Estimates, from a fitted model

Columns: ML-estimated volume per atom [Å³]; ML-estimated highest phonon frequency [cm⁻¹]
NdAlP₂ is 21.5 420
BaCuInSe3 is 26.7 210
Cs3P2S11 is 30.3 650
Ho₄Zn₅Ge₆ is 19.19 240
Cs₂In₆Si₃Te₁₄ is 35.9 410
Sr₂B₄Se₁₃ is 23.9 700
Ta₅Sn₄ is 19.78 250
Cu₃SiRu₃S₃O₂₀ is 12.13 1300
Mg₀.₇₂Zn₀.₂₈CO₃ is 9.47 1500
NiCuP2Se7 is 23.1 470
BCu₂O₃Rb is 15.40 1300
VPbF₅ is 14.21 640
CoH₄I₂O₂ is 16.33 2700
AlK₂O₉P₂Sr is 13.71 1100
BaBeI2Cl2 is 32.6 580
LiCdN is 11.94 420